Estimated by a model fitted to DFT

Task: estimate the ML-estimated HSE result for the Sr–Be complex (Sr_Al–Beᵢ) in wurtzite aluminium nitride (#186) (remark: shallow levels aren't counted).
Answer: transition level below conduction band (+1/-1) 1.01 eV

Task: estimate the surrogate HSE result for Be on Hf's site next to F on O's site in monoclinic HfO2 (P21/c) (remark: shallow levels aren't counted).
Answer: transition level below conduction band (+1/-1) 4.56 eV